1. CdHg2Te3 (space group Cmc21), (110) surface: ML-r2SCAN meta-GGA surface energy γ 0.15 J/m^2